Machine-learning estimates, not calculations

A Ca–Y defect pair (CaSi–YSi) in sinoite (Si2N2O) was studied in ML-predicted hybrid DFT (HSE06), where its complex binding energy (Ca(Si)[2-] + Y(Si)[-] -> (Ca(Si)–Y(Si))[3-], energy cost of separating the pair) equals -1.07 eV.
Within surrogate hybrid DFT (HSE06), an I–Mg defect pair (IO–MgAl) in α-Al2O3 [R-3c] is found to have a complex binding energy (I(O)[2+] + Mg(Al)[0] -> (I(O)–Mg(Al))[2+], energy cost of separating the pair) of 1.87 eV.
A vacancy–K defect pair (v(Ge)–K(i)) in zinc-blende Si0.5Ge0.5 (compositionally ordered alloy) was studied in surrogate hybrid DFT (HSE06), where its complex binding energy (v(Ge)[0] + K(i)[+] -> (v(Ge)–K(i))[+], energy cost of separating the pair) equals 0.75 eV.
A Si–Li defect pair (Si(C)–Li(i)) in 4H-SiC was studied in ML-hybrid DFT (HSE06), where its complex binding energy (neutral defects, energy cost of separating the pair) equals 0.36 eV.
Within surrogate hybrid DFT (HSE06), a B–Mg defect pair (BSi–MgSi) in zircon-type HfSiO4 is found to have a complex binding energy (Fermi level at the conduction band minimum, energy cost of separating the pair) of -0.52 eV.
Within ML-predicted hybrid DFT (HSE06), a Cl–F defect pair (ClAs–FAs) in GaAs is found to have a complex binding energy (Cl(As)[0] + F(As)[0] -> (Cl(As)–F(As))[0], energy cost of separating the pair) of 1.32 eV.
Within ML-hybrid DFT (HSE06), a C–O defect pair (C(O)–O(i)) in quartz (SiO2) [P3221] is found to have a complex binding energy (C(O)[2+] + O(i)[0] -> (C(O)–O(i))[2+], energy cost of separating the pair) of 5.16 eV.
Within estimated hybrid DFT (HSE06), a Lu–Li defect pair (Lu(Zn)–Li(i)) in ZnO is found to have a complex binding energy (neutral defects, energy cost of separating the pair) of -0.47 eV.